Estimates, from a fitted model

compound | ML-estimated formation energy [eV/atom]
Au3Al -0.27
HgRbCl<sub>3</sub> -1.4
Na2MoF8 -2.7
RhSeCl<sub>0.3</sub>I<sub>0.7</sub> -0.49
germanium carbide (GeC) 0.12
Sr<sub>2</sub>P -1.0
LaNaRb<sub>2</sub>Br<sub>6</sub> -2.1
WAlLa<sub>3</sub>O<sub>9</sub> -3.4
PtLi<sub>2</sub>SO<sub>6</sub> -1.6
Ce<sub>3</sub>VSn<sub>2</sub>P<sub>6</sub>Ru<sub>6</sub> -0.9
TaCu2 -0.01
Ru<sub>2</sub>ZnHo<sub>2</sub>O<sub>8</sub> -2.4
Rb4Fe2Se5 -1.0
NiAsI<sub>7</sub> -0.16
CeGe4Pd9 -0.65
S<sub>2</sub>O<sub>7</sub> -1.0
Cs<sub>2</sub>Te<sub>3</sub> -0.9
silver metagermanate (Ag<sub>2</sub>GeO<sub>3</sub>) -1.0
Fe<sub>2</sub>BaB<sub>2</sub>H<sub>10</sub>O<sub>12</sub> -1.6
Sn<sub>6</sub>Pr<sub>6</sub>La<sub>2</sub>Li<sub>2</sub>O<sub>25</sub> -2.9
AuKRb<sub>2</sub>Cl<sub>6</sub> (Fm-3m, No. 225) -1.5
SnMnCu<sub>2</sub>Te<sub>4</sub> (I-42m, No. 121) -0.27
chromium diselenide (CrSe<sub>2</sub>) (Fm-3m, No. 225) -0.60
Au<sub>2</sub>Y -0.8
SIn<sub>2</sub> -0.41
CsCe2CuBr9 (cesium cerium copper bromide) -1.9
CaF<sub>6</sub>Ni -2.5
P<sub>4</sub>W -0.33
scandium(III) bromide (ScBr<sub>3</sub>) -2.0
Cu10Nb7 0.00
SrSnS<sub>2.3</sub>Se<sub>0.7</sub> -1.3
TmMg<sub>2</sub> -0.10